Surrogate-model predictions

| compound | case | theory | remark | result |
|---|---|---|---|---|
| wurtzite GaN | V_N defect in the first coordination shell of substitutional Br on the N site | ML-estimated HSE06 | shallow levels aren't counted | ε(+3/+2) referenced to the valence band edge 1.98 eV |
| polar orthorhombic HfO2 | substitutional Ca on the Hf site directly beside the Ti-on-Hf substitution | ML-predicted HSE06 | shallow levels aren't counted | location of ε(-2/-3) above the valence band edge 4.22 eV |
| wurtzite AlN | Ca at a site normally held by Al immediately neighbouring one Fe atom in an interstitial position | estimated HSE06 | shallow levels aren't counted | ε(0/-1) referenced to the valence band edge 4.02 eV |